Values estimated by a neural network for possibly hypothetical materials (not first-principles results)

TiN(001) bonded to Sn-terminated Ti$_{2}$SnC(0001) (211 MAX structure) was studied in ML-r2SCAN+rVV10 (remark: this method failed a lab check), where its work of interfacial separation per unit area equals 1.44 J/m2.
Within ML-HSE, ScTa2Ti2Zn2RhO14 [C2] is found to have a predicted VBM–CBM gap of 3.49 eV.
orthorhombic Ga$_{3}$BHCl$_{6}$ [Pmc2$_{1}$] was studied in ML-r2SCAN+rVV10, where its conduction-band effective mass equals 1.25 m₀.
Within ML-r²SCAN, trigonal Be2AgRb3F8 [No. 164] is found to have an E$_{f}$ of -3.00 eV per atom.
The (001) face of monoclinic La$_{4}$C$_{3}$ [C2/m] was studied in ML-r2SCAN+rVV10, where its surface energy equals 0.71 J/m2.
Ag(111) bonded to MoC(10$\bar{1}$1) (tungsten carbide structure) was studied in ML-r2SCAN+rVV10 (remark: this method failed a lab check), where its work of interfacial separation per unit area equals 2.33 J/m2.
orthorhombic LiTh$_{3}$Ge$_{3}$ [Cmcm] was studied in ML-r²SCAN, where its shear modulus G equals 46.0 GPa.
Within ML-r²SCAN, amorphous Si65Al22Ta13 oxide (remark: a learned potential made the glass) is found to have a formation energy per atom of -2.94 eV per atom.
SrMnH4 [P4/mmm] was studied in ML-HSE, where its predicted VBM–CBM gap equals 1.49 eV.
Within ML-r2SCAN with hybrid band edges, a-Al$_{0.8}$Ba$_{0.2}$O$_{0.85}$N$_{0.37}$ on top of 1L-WSe$_{2}$ (remark: a learned potential made the glass; this method failed a lab check) is found to have an electron tunneling barrier of 1.93 eV.
The Hf_Sc + Sc_Hf antisite pair in trigonal Sc$_{3}$HfC$_{2}$ [P$\bar{3}$m1] (charge: 0) was studied in ML-r²SCAN, where its total energy change on exchanging the positions of two nearby atoms equals 0.24 eV.
Within ML-r²SCAN, rhombohedral AgRhS$_{2}$ [R$\bar{3}$m] is found to have a m$_{h}$* of 1.36 m₀.
The (001) face of tetragonal SiSe$_{3}$ [P4/mmm] was studied in ML-r2SCAN+rVV10, where its work function Φ equals 5.22 eV.
Within ML-r2SCAN+rVV10, a rhombohedral FeBO$_{3}$(10$\bar{1}$1)/orthorhombic Na$_{2}$S$_{5}$(001) junction (remark: this method failed a lab check) is found to have an interface separation energy of 0.49 J/m2.
Within ML-HSE, interstitial H in Au2O(SeO3)2 [Pba2] (remark: further charges may be stable) is found to have a donor level (+1/0) above E$_{v}$ of 2.08 eV.
I41md TaAs(001) on F-43m CdS(100) was studied in ML-r2SCAN+rVV10 (remark: this method failed a lab check), where its interface separation energy equals 3.02 J/m2.
Within ML-r2SCAN+rVV10, amorphous Ta75Zn25 oxide (remark: a learned potential made the glass) is found to have a density of 7.41 g cm⁻³.
Within an ML model of a dielectric-dependent hybrid + SOC, BiGaO3/SrHfO3 on KTaO3(001) (remark: this method failed a lab check) is found to have a valence-band offset (BiGaO$_{3}$ minus SrHfO$_{3}$) of 1.28 eV.
Within ML-r2SCAN+rVV10, C6Cs14ClNO6 [P21] is found to have a m$_{h}$* of 6.5 m₀.
Within ML-r2SCAN with HSE06's shift, amorphous niobium aluminum lanthanum bismuth oxide (Al/(Nb+Al+La+Bi) = 0.29, La/(Nb+Al+La+Bi) = 0.19, Bi/(Nb+Al+La+Bi) = 0.13) (remark: a learned potential made the glass; this method failed a lab check) is found to have a predicted Tauc bandgap E$_{g}$ of 4.22 eV.
Within ML-r2SCAN+U, the (111) surface of Mg2TiO4 [Fd-3m] (from the bulk band edges) is found to have an IP of 5.00 eV.
Within ML-r2SCAN+rVV10 with HSE06 band edges, Nb vacancy in BaNb4O11 [Pmmn] (remark: further charges may be stable) is found to have an acceptor level (0/-1) above E$_{v}$ of 1.50 eV.
Within an ML model of a dielectric-dependent hybrid + SOC, a β-Al$_{0.25}$In$_{0.25}$Ga$_{1.5}$O$_{3}$/β-In$_{0.25}$Ga$_{1.75}$O$_{3}$ heterostructure (substrate: β-Al$_{0.25}$Ga$_{1.75}$O$_{3}$(010)) (remark: this method failed a lab check) is found to have a valence-band offset (β-Al$_{0.25}$In$_{0.25}$Ga$_{1.5}$O$_{3}$ minus β-In$_{0.25}$Ga$_{1.75}$O$_{3}$) of 0.05 eV.
Within ML-HSE, SrPd2InSn [P21/m] is found to have a predicted VBM–CBM gap of 0.00 eV.